| Crystal | Space group | Theory | Excess of the least direct gap over the band gap by DD-r2SCANH [eV] |
|---|---|---|---|
| cubic Rb2Pb2O3 | I213, cubic | ML-DD-r2SCANH with spin-orbit coupling | 0.000 |
| orthorhombic Pt35GeS36 | Pmm2, orthorhombic | ML-DD-r2SCANH with spin-orbit coupling | 0.044 |